formula; symmetry; functional; mean lattice thermal conductivity with one isotope of each element at 300 K by the Boltzmann equation in r2SCAN [W/(m K)]
CsTaAs₂; No. 122; ML-r²SCAN; 1.18